Surrogate-model predictions

Task: estimate the surrogate HSE result for a vanadium interstitial defect paired with O-site C in quartz (silica) in P3221, no. 154 (remark: shallow levels aren't counted).
Answer: transition level above valence band (+2/+1) 1.54 eV

Q: What does ML-predicted HSE06 give for the Si_N-Mn_i complex in hexagonal GaN?
A: The neutral complex dissociation energy is 2.2 eV.

Q: What does ML-predicted HSE06 give for an In_Ga substitution beside an As_O substitution in β-Ga2O3 (remark: shallow levels aren't counted)?
A: The 0/-1 ionization level above the VBM is 2.63 eV.

Q: What does estimated HSE06 give for Au on Ge's site next to interstitial O in zinc-blende SiGe (an ordered alloy)?
A: The fixed-charge binding energy (q = +1) is 0.57 eV.

Task: estimate the ML-estimated HSE06 result for a complex of aluminum replacing a silicon atom and gold replacing a silicon atom in 4H-SiC in P63mc.
Answer: binding energy of the pair in charge state -3 -0.67 eV

Q: What does ML-HSE06 give for Mn_i carrying total charge +1 in InGaZnO4 in P2/m (ordered crystalline)?
A: The activation energy for migration is 0.67 eV.

Task: estimate the ML-predicted HSE06 result for a complex of C at a Si site and Sr replacing a Si atom in β-Si3N4 in P63/m.
Answer: pair binding energy at total charge +1 2.06 eV

Task: estimate the ML-estimated HSE06 result for a single B atom replacing Be as a nearest neighbour of one Ti atom in place of a host Be atom in wurtzite BeO (remark: shallow levels aren't counted).
Answer: transition level above valence band (+1/-1) 6.96 eV

Task: estimate the ML-HSE06 result for Al on Zr's site next to Be on Zr's site in m-ZrO2 (remark: shallow levels aren't counted).
Answer: E(-1/-3) − E_VBM 1.91 eV

Task: estimate the ML-predicted r2SCAN result for interstitial N atoms, q = +1 in quartz-type GeO2.
Answer: migration barrier 1.38 eV

Task: estimate the surrogate r2SCAN result for substitutional N on the P sublattice diffusing with a P vacancy with charge +1 in zinc-blende GaP.
Answer: migration barrier 2.83 eV

Task: estimate the ML-estimated HSE06 result for Ge on Al's site next to La on Al's site in theta-Al2O3 (remark: shallow levels aren't counted).
Answer: distance of the +1/-1 level below the conduction band 1.44 eV

Q: What does ML-estimated HSE06 give for substitutional Mg on the Al site adjacent to the Co_i defect in wurtzite AlN?
A: The binding energy (positive if they attract) (Mg_Al(-1) + Co_i(+1) → Mg_Al–Co_i(0)) is 0.86 eV.

Task: estimate the ML-HSE06 result for the 1NN complex of the K-on-Ga substitution with Al on the In sublattice in CuAu-type InGaAs2 (an ordered alloy).
Answer: binding energy (positive if they attract) (Fermi level at the conduction band's bottom) 0.2 eV

Task: estimate the estimated HSE06 result for bromine migration by the interstitial mechanism in Sc2O3 in Ia-3 (bixbyite, charge -1).
Answer: migration barrier 1.66 eV

Q: What does ML-estimated HSE06 give for the S_P-Ta_In complex in zinc-blende InP in F-43m?
A: The binding energy (positive if they attract) (S_P(+1) + Ta_In(+2) → S_P–Ta_In(+3)) is -0.97 eV.

Task: estimate the surrogate HSE06 result for the -1 state of substitutional H on the Si sublattice diffusing with a Si vacancy in Si in Fd-3m (diamond-cubic).
Answer: energy barrier for diffusion (excluding formation) 1.94 eV

Q: What does ML-predicted HSE06 give for the nearest-neighbour pair of substitutional Ge on the C site and In occupying one C site in diamond (remark: shallow levels aren't counted)?
A: The +1/0 charge-state transition energy above the VBM is 2.29 eV.

Task: estimate the ML-predicted HSE06 result for interstitial Na immediately neighbouring a single Li interstitial in hexagonal La2O3 in P-3m1 (remark: shallow levels aren't counted).
Answer: energy of the +2/0 transition above the valence band top 4.88 eV

Task: estimate the estimated r2SCAN result for N_int carrying total charge -1 in HfO2 (polar orthorhombic).
Answer: diffusion barrier 0.98 eV

Q: What does ML-estimated HSE06 give for Ti on Zr's site next to W on Hf's site in Hf0.5Zr0.5O2 in hafnia's polar orthorhombic form, with Hf and Zr in alternate (001) planes (remark: shallow levels aren't counted)?
A: The E(-4/-5) − E_VBM is 5.53 eV.

Task: estimate the surrogate r2SCAN result for Ba_Ta + V_Ta complex in TaN in P-6m2 (WC-type).
Answer: diffusion barrier 4.12 eV

Task: estimate the ML-predicted HSE06 result for C on Mg's site next to Re on Mg's site in B1 MgO.
Answer: stabilization energy of the pair in C_Mg(+2) + Re_Mg(+1) → C_Mg–Re_Mg(+3) 0.39 eV

Q: What does ML-predicted HSE06 give for W at a site normally held by Sn next to the C interstitial in litharge-type SnO (remark: shallow levels aren't counted)?
A: The ε(+2/+1) referenced to the valence band edge is 0.38 eV.